Neural-network predictions for possibly hypothetical materials (not simulated directly).

| formula | symmetry | functional | estimated minimum direct band gap with spin-orbit coupling [eV] |
|---|---|---|---|
| Bi3AlMo2O12 | C2/c | ML-DFT-HSE06 | 3.8 |
| CeCaRb₂S₄ | P2/m, No. 10 | ML-r²SCAN+rVV10 | 1.1 |
| C₆H₁₂CaO₁₄P₂ | P-1, No. 2 | ML-DFT-HSE06 | 4.9 |
| Ca₂BaSeO₆ | R-3, No. 148 | ML-DFT-r2SCAN | 3.4 |